Approximate values: calculated results with some random noise added.

If you need the binding energy E<sub>b</sub> (isolated defects minus complex) for Mg<sub>Hf</sub><sup>2-</sup> + Ti<sub>Hf</sub><sup>0</sup> → (Mg<sub>Hf</sub>–Ti<sub>Hf</sub>)<sup>2-</sup> for Mg on the Hf site adjacent to Ti on the Hf site in ferroelectric orthorhombic hafnium(IV) oxide, approximate DFT-HSE06 gives -0.1 eV.
Entry for C on the Si site adjacent to Mg on the Si site in beta-trisilicon tetranitride (P6<sub>3</sub>/m, #176) (remark: the host may rearrange around C_Si–Mg_Si(+1)): approximate DFT-HSE06 binding energy E<sub>b</sub> (isolated defects minus complex) for E<sub>F</sub> at the VBM = 2.8 eV.
In approximate DFT-HSE06, the binding energy E<sub>b</sub> (isolated defects minus complex) for E<sub>F</sub> at the VBM associated with B on the C site adjacent to a C-site vacancy in 4H-carborundum is 0.46 eV.
For F on O's site next to a vacancy of Zr in monoclinic ZrO2 (P21/c) (remark: the host may rearrange around F_O–v_Zr(0); F_O–v_Zr can rearrange into a lower defect; the host may rearrange around v_Zr(-1); v_Zr can rearrange into a lower defect), the binding energy E<sub>b</sub> (isolated defects minus complex) for F<sub>O</sub><sup>1+</sup> + V<sub>Zr</sub><sup>1-</sup> → (F<sub>O</sub>–V<sub>Zr</sub>)<sup>0</sup> expected from approximate PBE0 is 0.91 eV.
Turning to P on the Si site adjacent to Zr on the Si site in alpha-quartz silicon(IV) oxide, the approximate PBE0 binding energy E<sub>b</sub> (isolated defects minus complex) for P<sub>Si</sub><sup>1+</sup> + Zr<sub>Si</sub><sup>0</sup> → (P<sub>Si</sub>–Zr<sub>Si</sub>)<sup>1+</sup> amounts to 0.3 eV.
If approximate DFT-HSE06 is used for Cl on S's site next to Mo on W's site in 2H-WS2 (P63/mmc), the resulting binding energy E<sub>b</sub> (isolated defects minus complex) for E<sub>F</sub> at the VBM is about 0.23 eV.
Evaluating the binding energy E<sub>b</sub> (isolated defects minus complex) for Fermi level at the host's own trapped hole's level for an oxygen divacancy in hexagonal germanium(IV) oxide (remark: v_O–v_O(+4) may not be converged) with approximate DFT-HSE06 gives 0.10 eV.
The approximate PBE0 prediction for the binding energy E<sub>b</sub> (isolated defects minus complex) for C<sub>O</sub><sup>2+</sup> + Ti<sub>Hf</sub><sup>0</sup> → (C<sub>O</sub>–Ti<sub>Hf</sub>)<sup>2+</sup> of C on the O site adjacent to Ti on the Hf site in HfO<sub>2</sub> (hafnium(IV) oxide) (Pca2<sub>1</sub>, #29) is 2.0 eV.
Note on F at an interstitial site adjacent to O at an interstitial site in 4H-carborundum (P6<sub>3</sub>mc, #186): binding energy E<sub>b</sub> (isolated defects minus complex) for F<sub>i</sub><sup>1-</sup> + O<sub>i</sub><sup>0</sup> → (F<sub>i</sub>–O<sub>i</sub>)<sup>1-</sup> with approximate DFT-HSE06 is 1.59 eV.
The entry for As on the Si site adjacent to B on the C site in 4H-carborundum (P6<sub>3</sub>mc, #186) records the approximate DFT-HSE06 binding energy E<sub>b</sub> (isolated defects minus complex) for E<sub>F</sub> at the CBM as about 0.95 eV.
Entry for Mn on the Ga site adjacent to a N interstitial in hexagonal gallium mononitride: approximate DFT-HSE06 binding energy E<sub>b</sub> (isolated defects minus complex) for E<sub>F</sub> at the CBM = about 0.64 eV.
For C on the Al site adjacent to Ca on the Al site in alpha-aluminum(III) oxide, we find the approximate DFT-HSE06 binding energy E<sub>b</sub> (isolated defects minus complex) for C<sub>Al</sub><sup>1-</sup> + Ca<sub>Al</sub><sup>1-</sup> → (C<sub>Al</sub>–Ca<sub>Al</sub>)<sup>2-</sup> to be about 0.53 eV.
Within approximate DFT-HSE06, the binding energy E<sub>b</sub> (isolated defects minus complex) for Al<sub>C</sub><sup>0</sup> + Mg<sub>C</sub><sup>1+</sup> → (Al<sub>C</sub>–Mg<sub>C</sub>)<sup>1+</sup> for Al on C's site next to Mg on C's site in C (Fd-3m) comes to 4.0 eV.
System: P on Si's site next to interstitial O in diamond cubic Si (Fd-3m); functional: approximate DFT-HSE06; binding energy E<sub>b</sub> (isolated defects minus complex) for E<sub>F</sub> at midgap: about 0.07 eV.
Going by approximate DFT-HSE06, the binding energy E<sub>b</sub> (isolated defects minus complex) for E<sub>F</sub> at the CBM for C on As's site next to Te on As's site in zinc-blende GaAs (F-43m) should be -0.3 eV.
This section concerns Sn on the Zn site adjacent to H at an interstitial site in zincite (zinc monoxide) (remark: Sn_Zn–H_i(+3) is lower with its parts further apart), whose binding energy E<sub>b</sub> (isolated defects minus complex) for Sn<sub>Zn</sub><sup>2+</sup> + H<sub>i</sub><sup>1+</sup> → (Sn<sub>Zn</sub>–H<sub>i</sub>)<sup>3+</sup> in approximate DFT-r2SCAN is -0.68 eV.
